Surrogate-model predictions

{"compound": "sapphire (alumina)", "system": "pair made of Ca replacing Al and Zn replacing Al (Ca_Al–Zn_Al)", "method": "surrogate HSE06 hybrid DFT", "remark": "shallow levels aren't counted", "transition level above valence band (+2/+1) [eV]": 0.27}
{"compound": "wurtzite beryllium oxide", "system": "pair made of Ga replacing O and Li replacing Be (Ga_O–Li_Be)", "method": "estimated HSE06 hybrid DFT", "binding energy (positive if they attract) (Ga_O(+2) + Li_Be(-1) → Ga_O–Li_Be(+1)) [eV]": 2.39}
{"compound": "garnet YAG", "system": "diffusion of interstitial Ga, q = +1", "method": "surrogate r2SCAN meta-GGA", "migration barrier [eV]": 0.61}
{"compound": "baddeleyite (zirconia)", "system": "pair made of Ge replacing Zr and P replacing Zr (Ge_Zr–P_Zr)", "method": "surrogate HSE06 hybrid DFT", "binding energy (positive if they attract) (Ge_Zr(-2) + P_Zr(+1) → Ge_Zr–P_Zr(-1)) [eV]": 0.95}
{"compound": "Si2N2O", "space_group": "Cmc21", "system": "I on N's site next to a vacancy of O", "method": "surrogate HSE06 hybrid DFT", "binding energy (positive if they attract) (I_N(+2) + v_O(+2) → I_N–v_O(+4)) [eV]": -1.32}
{"compound": "zircon-type ZrSiO4", "system": "diffusion of interstitial Ta, q = +1", "method": "ML-predicted r2SCAN meta-GGA", "migration barrier [eV]": 0.6}
{"compound": "cubic Sc2O3", "space_group": "Ia-3", "system": "Ti on Sc's site next to interstitial Cu", "method": "ML-predicted HSE06 hybrid DFT", "binding energy (positive if they attract) (Fermi level at mid-gap) [eV]": 0.08}
{"compound": "wurtzite zinc oxide", "system": "diffusion of Zn-site Fe via Zn vacancies, q = -3", "method": "surrogate r2SCAN meta-GGA", "migration barrier [eV]": 1.02}
{"compound": "zinc-blende cadmium telluride", "system": "pair made of Cd on the Te site and F replacing Te (Cd_Te–F_Te)", "method": "estimated HSE06 hybrid DFT", "binding energy (positive if they attract) (between neutral defects) [eV]": 0.58}
{"compound": "wurtzite aluminum nitride", "system": "pair made of Mn replacing Al and S replacing N (Mn_Al–S_N)", "method": "ML-estimated HSE06 hybrid DFT", "remark": "shallow levels aren't counted", "transition level above valence band (+2/+1) [eV]": 0.62}
{"compound": "zinc-blende boron nitride", "system": "diffusion of interstitial Cr, q = +3", "method": "ML-predicted HSE06 hybrid DFT", "migration barrier [eV]": 2.49}
{"compound": "C", "space_group": "Fd-3m", "system": "F migration by the vacancy mechanism, diamond-cubic, on C's site, paired with a vacancy of C, charge +1", "method": "estimated r2SCAN meta-GGA", "migration barrier [eV]": 5.75}